compound & symmetry & method & Abbe number \\
\hline
orthorhombic TiTl$_{3}$F$_{6}$ & Immm, no. 71 & ML-r²SCAN+U shifted to the HSE06 gap & 28 \\